Estimated by a model fitted to DFT

## GaAs, complex of Ga-site Sn and Ga-site Sc
surrogate HSE06 results
pairing energy for EF at the VBM (energy cost of separating the pair): 0 eV

## bixbyite In2O3 in Ia-3, Si on In's site next to interstitial Fe
surrogate HSE06 results
pairing energy for neutral defects (energy cost of separating the pair): 0.54 eV

## monoclinic HfO₂ in P2₁/c, complex of a Mn interstitial and a Cu interstitial
ML-HSE06 results
pairing energy for Fermi level at the host's own trapped hole's level (energy cost of separating the pair): -2.29 eV

## 2H-WS₂, complex of a Fe interstitial and W-site La
surrogate HSE06 results
remark: shallow levels aren't counted
ε(0/-1) − Ev: 1.02 eV

## hexagonal La₂O₃ in P3̄m1, complex of La-site Mo and O-site F
ML-predicted HSE06 results
remark: shallow levels aren't counted
ε(-1/-2) − Ev: 4.76 eV

## anatase TiO₂, migration of the Ru interstitial, q = +1
estimated r²SCAN results
migration barrier: 1.35 eV

## ordered zincblende Si₀.₅Ge₀.₅, migration of the Co interstitial, q = +1
ML-r²SCAN results
migration barrier: 0.6 eV

## GaN, complex of a vanadium interstitial and Ga-site Fe
ML-HSE06 results
remark: shallow levels aren't counted
ε(+3/+2) − Ev: 0.39 eV

## Ge, complex of a Mn interstitial and a substitutional Ga dopant
surrogate HSE06 results
pairing energy for Ga_Ge⁻¹ + Mnᵢ⁺² → (Ga_Ge–Mnᵢ)⁺¹ (energy cost of separating the pair): 0.83 eV

## wurtzite BeO in P6₃mc, complex of a Na interstitial and a H interstitial
ML-predicted HSE06 results
remark: shallow levels aren't counted
ε(+2/0) − Ev: 4.54 eV

## ZnTe in F-43m, Hf migration by the vacancy mechanism, zinc-blende, on Zn's site, paired with a vacancy of Zn, charge 0
ML-estimated r²SCAN results
migration barrier: 1.44 eV

## tetragonal SnO, migration of the As interstitial, q = +3
ML-estimated r²SCAN results
migration barrier: 1.26 eV

## wurtzite AlN in P63mc, Re on Al's site next to Y on Al's site
ML-estimated HSE06 results
pairing energy for Re_Al⁺² + Y_Al⁰ → (Re_Al–Y_Al)⁺² (energy cost of separating the pair): 0.15 eV

## C in Fd-3m, Ge on C's site next to interstitial Cr
ML-predicted HSE06 results
pairing energy for Ge_C⁰ + Crᵢ⁺² → (Ge_C–Crᵢ)⁺² (energy cost of separating the pair): 0.4 eV

## 4H-SiC, complex of a vanadium interstitial and Si-site P
surrogate HSE06 results
pairing energy for P_Si⁺¹ + vanadiumᵢ⁺² → (P_Si–vanadiumᵢ)⁺³ (energy cost of separating the pair): -0.86 eV

## zinc-blende AlAs in F-43m, Mo on Al's site next to interstitial Cr
ML-predicted HSE06 results
pairing energy for neutral defects (energy cost of separating the pair): 0.87 eV